Output of a DFT surrogate for known or invented materials (not calculations):

formula; method; remark; W_sep [J m-2]
Aem2 Ta3S2(010) on Fm-3m Al(111); ML-r2SCAN+rVV10; this method failed a lab check; 0.57
Fm-3m Ca(100) on Fm-3m MnSe(100); ML-r2SCAN+rVV10; this method failed a lab check; 1.22
NbO2(100) covered by Pt(100); ML-r2SCAN+rVV10; this method failed a lab check; 2.04
I4/m CsAgO(101) on R-3m Bi2GeTe4(0001); ML-r2SCAN+rVV10; this method failed a lab check; 0.24